Approximate values from a learned model for known or invented materials (not simulated directly)

ML-r²SCAN run on Fe2Ca3O5Te (No. 123) finished: electron mass (in the ab plane) = 11.2 m_e